Approximate values from a learned model (not calculations).

crystal & space group & theory & remark & result \\
\hline
Zn8Ag3Y & P321 & ML-r²SCAN & without LO-TO splitting & top optical phonon 224 cm-1 \\
Mo7N8 & P-1 & ML-OFR2 & - & predicted band gap 0.00 eV \\